{"formula": "triclinic LiMg4Ru2H13 (110)", "sg": "P1, triclinic", "case": "from the bulk band edges", "xc": "ML-HSE06", "VBM depth below vacuum [eV]": 6.2}
{"formula": "monoclinic HfVO4 (001)", "sg": "P2/c, monoclinic", "case": "from the bulk band edges", "xc": "ML-r²SCAN+U", "VBM depth below vacuum [eV]": 6.4}
{"formula": "monoclinic La(OH)2I (111)", "sg": "P21/m, monoclinic", "case": "from the bulk band edges", "xc": "ML-HSE06", "VBM depth below vacuum [eV]": 6.1}
{"formula": "monoclinic Na8Sb2S (001)", "sg": "C2/m, monoclinic", "case": "from the bulk band edges", "xc": "ML-HSE06", "VBM depth below vacuum [eV]": 2.9}
{"formula": "orthorhombic germanium disulfide (100)", "sg": "Ibam, orthorhombic", "case": "from the bulk band edges", "xc": "ML-r²SCAN+rVV10", "VBM depth below vacuum [eV]": 6.5}
{"formula": "orthorhombic copper orthoborate (051)", "sg": "Pnnm, orthorhombic", "case": "from the bulk band edges", "xc": "ML-HSE06", "VBM depth below vacuum [eV]": 7.2}
{"formula": "orthorhombic SrAlLiSe3 (130)", "sg": "Cmcm, orthorhombic", "case": "from the bulk band edges", "xc": "ML-r2SCAN", "VBM depth below vacuum [eV]": 5.0}
{"formula": "orthorhombic Mg3CuF8 (100)", "sg": "Pnnm, orthorhombic", "case": "from the bulk band edges", "xc": "ML-r²SCAN+rVV10", "VBM depth below vacuum [eV]": 8.1}
{"formula": "orthorhombic Sr3Ca2ZnSi3N8 (010)", "sg": "Amm2, orthorhombic", "case": "from the bulk band edges", "xc": "ML-HSE06", "VBM depth below vacuum [eV]": 2.8}
{"formula": "orthorhombic ferrous sulfate (131)", "sg": "Cmcm, orthorhombic", "case": "from the bulk band edges", "xc": "ML-r²SCAN+U", "VBM depth below vacuum [eV]": 6.8}
{"formula": "MgCrF6", "sg": "R-3", "case": "(11-20) surface, from the bulk band edges", "xc": "ML-r2SCAN", "VBM depth below vacuum [eV]": 9.1}
{"formula": "In4Se3", "sg": "Pnnm", "case": "(210) surface, from the bulk band edges", "xc": "ML-r²SCAN+rVV10", "VBM depth below vacuum [eV]": 4.9}